Estimates, from a fitted model

# ML-estimated E_g [electron-volts]; ML-estimated T_m [K]; ML-estimated electronic permittivity; ML-estimated polycrystalline Young's modulus [GPa]; ML-estimated highest phonon frequency [cm⁻¹]
Cs2 Te3 is 1.0 761 6.8 20.8 168
Br7 C1 N4 Sb3 is 2.7 413 4.77 17.0 1406
Mn0.99C0.01Al2O4 is 5.1 2089 3.09 227 796
Ru18K14N2O2S2 is 1.3 1128 5.9 53 718
monoclinic H16PtC4N2Ag2O2 (P21/c, no. 14) is 3.2 443 3.15 21.0 3239
InAg1.75Bi5.75S10.45Se0.55 is 1.0 1000 12.4 46.8 294
RbHgBiSe3 is 1.4 878 7.8 30.6 209
I4S0.95Te0.05Tl6 is 1.9 676 6.9 16.6 196
Cs2 Ga2 S6 Si1 is 3.7 1091 4.01 30.3 582
Cd0.06Ga0.94Sb0.8Te0.2 is 0.8 978 13.5 73 233
Be2GeSe3 is 2.0 1238 7.2 69 569
Ga5 Rb1 S6 is 2.8 1223 5.2 46.4 408
Ca2Cd0.9Ba0.1TeO6 is 4.0 1916 3.62 151 739
GaAs0.95N0.05 is 1.2 1386 11.0 113 374
tetragonal Ba2 Ca2 O2 S2 Zn1 (I4/mmm, no. 139) is 3.4 1665 4.53 89 470
K6 Mo5 O24 Se3 is 3.6 906 3.21 36.7 985
N2O8Ir0.97Nb0.03Cl6 is 2.3 305 3.41 14.7 1600
Y2Si1.6Se0.4O7 is 5.6 1861 3.28 173 1021
Sr0.92Ba0.08HCl is 4.7 1187 3.40 57 840
Er2 Nb4 Se16 Sr3 is 1.1 1382 9.0 58 281
Ag2 Cl1 F1 is 2.9 702 3.59 22.9 206
Ba2 Se4 W1 is 0.77 1493 7.4 43.5 270
Ca2 O5 Zn1 is 4.2 1405 3.22 119 798
Hf2 N2 S1 is 3.1 2665 7.4 229 644
Ag4 Cu1 S2 Se3 Sn1 is 0.9 979 9.0 38.0 313
Li2TeIrO6 is 1.2 1237 5.4 142 789
Bi1 S1 Te1 Tl1 is 0.18 932 20.4 47.7 193
Hg2As2.97Sb0.03I is 1.3 726 11.4 42.7 248
TiSeS3 is 1.0 886 8.3 44.1 501
Sb1.9Bi0.1Te3 is 0.23 859 48.2 47.6 162
Hg1 O4 Y2 is 3.5 1939 4.14 121 662
La2 Se7 Sn2 is 0.9 1276 9.8 61 225